These calculated values have been blurred a little, so none is exact

[approximate HSE06] wurtzite AlN (P63mc), complex of a Sc atom occupying an Al site and a H interstitial: binding energy (positive if they attract) (Sc_Al(0) + H_i(+1) → Sc_Al–H_i(+1)) = 0.39 eV